All values below are estimates from a machine-learned model of what the named method would give, not calculations or measurements. Some random noise has been added.

The predicted binding energy for neutral pair from neutral constituents (positive means attraction) for Nb substituting for Hf next to the F interstitial in zircon-type HfSiO4, using surrogate HSE06, is 5.9 eV.
For interstitial Au next to interstitial S in 2H-MoS2 (P63/mmc), surrogate HSE06 gives the complex binding energy (neutral pair from neutral constituents, energy released on pairing) as 0.58 eV.
Surrogate HSE06 | an interstitial vanadium atom next to a P-for-Ga substitution in CuAu-type InGaAs₂ (modeled as an ordered alloy) | binding energy of the complex (positive if bound) for neutral pair from neutral constituents | 2.2 eV
For the E_bind (neutral defects, isolated defects minus complex) of F at the P position paired with O at the P position in 3C-gallium phosphide, surrogate HSE06 yields 0.9 eV.
The surrogate HSE06 data give the binding energy (positive if bound) for neutral defects for Sb on O's site next to interstitial Zr in α-Al2O3 (R-3c) as about 5.2 eV.
Evaluating the binding energy (positive if they attract) (between neutral defects) for a substitutional P impurity at the N site paired with a substitutional Te impurity at the N site (P(N)–Te(N)) in AlN with surrogate HSE06 gives 0.4 eV.
For a pair of adjacent defects in monolayer WSe2 comprising a single Na adatom and the Br_Se substitutional defect (remark: all defects neutral), the surrogate HSE06 pairwise binding energy is 1.06 eV.
At the surrogate HSE06 level, the complex binding energy (> 0 is attractive) for neutral pair from neutral constituents for a B interstitial defect neighboring an O self-interstitial in HfSiO4 (No. 141) is 5.4 eV.
Next is a pair made of Te replacing O and a N interstitial defect in IGZO (InGaZnO4) (P2/m, ordered alloy structure), where surrogate HSE06 puts the complex binding energy (neutral defects, isolated defects minus complex) at 0.44 eV.
